Estimated by a model fitted to DFT

We ran estimated r2SCAN+rVV10 on Fm-3m Cu(111) on Pm-3m LaPd3(111) and found that its work of separation is 2.79 J/m².

When I4/mmm VNi3(101) on P42/mmc PtS(110) is calculated with estimated r2SCAN+rVV10 (remark: this method failed a lab check: work of separation), the work of separation is 3.93 J/m².

We ran estimated r2SCAN+rVV10 on PtSi (100) (Pnma) on top of MoN (10-10) (P63mc) and found that its work of separation is 2.73 J/m².

When CoGe (100) (C2/m) on top of KF (100) (Fm-3m) is calculated with estimated r2SCAN+rVV10 (remark: this method failed a lab check: work of separation), the work of separation is 0.41 J/m².

We ran estimated r2SCAN+rVV10 on CuAu3 (111) (Pm-3m) on top of TiIr3 (110) (Pm-3m) and found that its work of separation is 3.27 J/m².

We ran estimated r2SCAN+rVV10 on Pm-3m VTc(110) on Fm-3m TaN(100) and found that its work of separation is 3.87 J/m².

We ran estimated r2SCAN+rVV10 on TaMoN (001) (P4/nmm) on top of PdAs2 (100) (Pa-3) and found that its work of separation is 1.99 J/m².

We ran estimated r2SCAN+rVV10 on Fe4N (111) (Pm-3m) on top of ZrRh3 (100) (Pm-3m) and found that its work of separation is 4.78 J/m².

We ran estimated r2SCAN+rVV10 on YZn (110) (Pm-3m) on top of Zn3Mo2O9 (001) (P21/m) (remark: this method failed a lab check: work of separation) and found that its work of separation is 2.26 J/m².

We ran estimated r2SCAN+rVV10 on Ni2In3 (10-10) (P-3m1) on top of GeSe (100) (Pnma) (remark: this method failed a lab check: work of separation) and found that its work of separation is 1.03 J/m².

We ran estimated r2SCAN+rVV10 on YB4 (100) (P4/mbm) on top of In6S7 (101) (P21/m) (remark: this method failed a lab check: work of separation) and found that its work of separation is 1.62 J/m².

We ran estimated r2SCAN+rVV10 on AlTaO4 (010) (Pbcn) on top of BaSe (100) (Fm-3m) and found that its work of separation is 1.37 J/m².

When YCu5 (10-10) (P6/mmm) on top of MoS2 (0001) (P63/mmc) is calculated with estimated r2SCAN+rVV10 (remark: this method failed a lab check: work of separation), the work of separation is 1.42 J/m².

When Rh (100) (Fm-3m) on top of TaN (10-11) (P-6m2) is calculated with estimated r2SCAN+rVV10, the work of separation is 5.29 J/m².

When Ti2AlN (10-10) (P63/mmc) on top of W (100) (Im-3m) is calculated with estimated r2SCAN+rVV10, the work of separation is 2.75 J/m².

We ran estimated r2SCAN+rVV10 on MoTe2 (0001) (P63/mmc) on top of NaI (110) (Fm-3m) and found that its work of separation is 0.22 J/m².

When Cr5B3 (112) (I4/mcm) on top of TiTc (100) (Pm-3m) is calculated with estimated r2SCAN+rVV10, the work of separation is 5.74 J/m².

When Al2O3 (01−12) (corundum structure) covered by Ag (111) is calculated with estimated r2SCAN+rVV10 (remark: this method failed a lab check: a work of adhesion's change between two substrates), the work of separation is 0.82 J/m².

When LaMg (110) (Pm-3m) on top of PbZrO3 (001) (Pbam) is calculated with estimated r2SCAN+rVV10 (remark: this method failed a lab check: work of separation), the work of separation is 1.56 J/m².

We ran estimated r2SCAN+rVV10 on PtS (101) (P42/mmc) on top of As2Te3 (201) (C2/m) and found that its work of separation is 0.53 J/m².

When Pm-3m VRh3(110) on Pbcn CaNb2O6(010) is calculated with estimated r2SCAN+rVV10 (remark: this method failed a lab check: work of separation), the work of separation is 1.99 J/m².

We ran estimated r2SCAN+rVV10 on P4/mmm CoPt(100) on Fm-3m Pt(111) and found that its work of separation is 4.27 J/m².

When Im-3m Nb(110) on R-3m RbDyO2(10-14) is calculated with estimated r2SCAN+rVV10 (remark: this method failed a lab check: work of separation), the work of separation is 1.43 J/m².

We ran estimated r2SCAN+rVV10 on Li3PO4 (100) (Pnma) on top of ZrSiO4 (110) (I41/amd) and found that its work of separation is 0.5 J/m².